Approximate values: calculated results with some random noise added.

For ZnAl2Se4 (100) (I-4) covered by Sr3Sn2O7 (100) (Cmcm), approximate r²SCAN+rVV10 with HSE06 band edges gives the conduction offset (film less substrate) as about 2.93 eV.
Here the conduction offset (film less substrate) for ScPdSb (110) (F-43m) covered by Bi2Al4O9 (010) (Pbam) is given by approximate r²SCAN+rVV10 with HSE06 band edges as about 0.6 eV.
Question: For Sr3V2O8 (0001) (R-3m) covered by SnO2 (101) (P42/mnm), what is the conduction offset (film less substrate) in approximate r²SCAN+rVV10 with HSE06 band edges? Answer: about -1.58 eV.
For a system consisting of La2GeI2 (0001) (R-3m) covered by As2Te3 (001) (C2/m), the approximate r²SCAN+rVV10 with HSE06 band edges conduction offset (film less substrate) is 0.05 eV.
Here the conduction offset (film less substrate) for SrMg2Sb2 (0001) (P-3m1) covered by WS2 (0001) (P63/mmc) is given by approximate r²SCAN+rVV10 with HSE06 band edges as about -0.72 eV.
The value we adopt for the approximate r²SCAN+rVV10 with HSE06 band edges conduction offset (film less substrate) of BaO (100) (Fm-3m) covered by TaBO4 (110) (I41/amd) is -2.2 eV.
The approximate r²SCAN+rVV10 with HSE06 band edges functional places the conduction offset (film less substrate) for CdS (110) (F-43m) covered by Ca3WO6 (10-1) (P21/c) at 1.3 eV.
If you need the conduction offset (film less substrate) for CaF2 (110) (Fm-3m) covered by GaAs (110) (F-43m), approximate r²SCAN+rVV10 with HSE06 band edges gives about -2.22 eV.
For CaF2 (110) (Fm-3m) covered by AgI (110) (F-43m), approximate r²SCAN+rVV10 with HSE06 band edges gives the conduction offset (film less substrate) as -3.1 eV.
The approximate r²SCAN+rVV10 with HSE06 band edges functional places the conduction offset (film less substrate) for ZrO2 (110) (P21/c) covered by CaAl4O7 (110) (C2/c) at 0.59 eV.
